These calculated values have been blurred a little, so none is exact.

For the segregation energy (from the interior of Si) for a substitutional In impurity (Ge or Si site) at the Ge-on-Si(001) interface (2D concentration of 1.69×10¹⁴ atoms per cm²), the approximate r2SCAN meta-GGA value is about -0.53 eV.
For the conduction offset (film less substrate) of a P63mc cadmium selenide (0001)A/F-43m zinc telluride (111)B junction, approximate r2SCAN+rVV10 with HSE06 band edges yields -1.06 eV.
System: Ge vacancy in α-quartz GeO2 (P3121) (remark: v_Ge can rearrange into a lower defect); functional: approximate r2SCAN meta-GGA; transition level above valence band (0/-2): about 2.6 eV.
The approximate r2SCAN meta-GGA functional places the migration barrier (in all three dimensions) for C_i migration in GaAs (q=0, unpaired electrons: 2) (remark: The search reached its limit of time before it had tried every likely hop, so a lower path is likelier than usual; If the spin changes on the way, to 0 unpaired electrons, the barrier in r2SCAN could be as low as 0.86 eV; If the spin changes on the way, to 0 unpaired electrons, the barrier in HSE06 could be as low as 0.87 eV) at about 1.26 eV.
Within the approximate r2SCAN meta-GGA approximation, the migration barrier (in all three dimensions) for He_i migration in 3C-SiC (F-43m, cubic, q=0) takes the value about 1.83 eV.
